Output of a DFT surrogate for real and hypothetical materials (not simulated directly):

We ran ML-r²SCAN on KLi2AuO2 [Pnnm] (at 300 K) and found that its isotopically pure lattice thermal conductivity is 2.26 W/(m K).
When NiCo₃Cr₈S₁₆ [No. 160] (at 300 kelvin) is calculated with ML-r²SCAN+rVV10, the isotopically pure lattice thermal conductivity is 13.9 W/(m K).
When CsRbHgSnTe₄ [No. 43] (temperature: 300) is calculated with ML-r²SCAN+rVV10, the mean lattice thermal conductivity with one isotope of each element at 300 K by the Boltzmann equation in r2SCAN is 0.240 W/(m K).
We ran ML-r²SCAN on Cd5Se2S3 [R3m] (at 300 K) and found that its isotopically pure lattice thermal conductivity is 6.3 W/(m K).